- BiNaRb2S4 (I-42m): ML-r²SCAN r2SCAN electronic dielectric constant 4.15